We used a machine-learned model to estimate what the named method would give for every value below; these are not calculations or measurements. Some random noise has been added.

The ML-estimated hybrid DFT (HSE06) data give the pair binding energy (energy cost of separating the pair) for neutral defects for cobalt in an interstitial position paired with lanthanum at a substitutional site in germanium as 2.14 eV.
The entry for a substitutional indium impurity at the germanium site complexed with a substitutional oxygen impurity at the silicon site (In(Ge)–O(Si)) in zincblende Si₀.₅Ge₀.₅ (F4̄3m, No. 216, chemically ordered alloy) records the ML-estimated hybrid DFT (HSE06) complex binding energy (isolated defects minus complex) for neutral pair from neutral constituents as about 2.2 eV.
Q: What is the ML-estimated hybrid DFT (HSE06) pair binding energy (neutral pair from neutral constituents, energy released on pairing) for vanadium on Ge's site next to vanadium on Ge's site in diamond-cubic Ge (Fd-3m)? A: about 1.7 eV.
The value we adopt for the ML-estimated hybrid DFT (HSE06) pair binding energy (> 0 is attractive) for neutral pair from neutral constituents of a substitutional N impurity adjacent to an interstitial Ta atom (N<sub>Si</sub>–Ta<sub>i</sub>) in diamond cubic Si is about 1.8 eV.
With exchange and correlation described by ML-estimated hybrid DFT (HSE06), the binding energy (positive if they attract) (between neutral defects) for a vacancy–cadmium defect pair (V_Ge–Cd_Ge) in zinc-blende SiGe (an ordered alloy) is 2.3 eV.
For reference, the ML-estimated hybrid DFT (HSE06) binding energy Eb (neutral defects, energy released on pairing) for an iron–carbon defect pair (Fe_Si–C_i) in zinc-blende GeSi (ordered alloy) is 2.1 eV.
For the (Zr$_\text{Si}$ + Fe$_\text{i}$) complex in diamond cubic elemental silicon, the ML-estimated hybrid DFT (HSE06) E$_{bind}$ (neutral defects, > 0 is attractive) is 1.6 eV.
Within the ML-estimated hybrid DFT (HSE06) approximation, the trapping energy (energy released when the neutral cluster binds one more neutral interstitial) for interstitial Pt attached to the vacancy-dopant cluster GeV in diamond cubic Si takes the value 4.9 eV.
System: the defect in diamond-cubic Ge (Fd-3m) made by adding the Cu_i defect to a vacancy decorated with two N on adjacent substitutional sites; functional: ML-estimated hybrid DFT (HSE06); sequential binding energy (energy with which the preformed neutral cluster holds one further neutral interstitial): about 3.0 eV.
What does ML-estimated hybrid DFT (HSE06) give for the total neutral-cluster binding energy of the MgAsV complex in α-Ge? 3.2 eV.
Estimated binding energy (positive if they attract) (between neutral defects) for a nearest-neighbor Hf$_\text{i}$–Cd$_\text{Ge}$ pair in zinc blende SiGe (chemically ordered alloy) (ML-estimated hybrid DFT (HSE06)): 2.0 eV.
ML-estimated hybrid DFT (HSE06) | the S interstitial held at the vacancy-dopant cluster Sn3V in diamond-cubic Ge (Fd-3m) | trapping energy (energy released when the neutral cluster binds one more neutral interstitial) | about 2.9 eV
Our ML-estimated hybrid DFT (HSE06) estimate of the binding energy E_b (neutral defects, energy released on pairing) for Agᵢ-Se_Ge in diamond-cubic germanium is 0.7 eV.
The ML-estimated hybrid DFT (HSE06) result for the pair binding energy for neutral pair from neutral constituents (positive if bound) of a nearest-neighbor Bi<sub>Si</sub>–Bi<sub>Si</sub> pair in zincblende Si<sub>0.5</sub>Ge<sub>0.5</sub> (chemically ordered alloy) is 0.33 eV.
When a defect pair of an interstitial Ta atom and an interstitial H atom in Si is treated with ML-estimated hybrid DFT (HSE06), the association energy (neutral defects, positive if bound) is 1.17 eV.
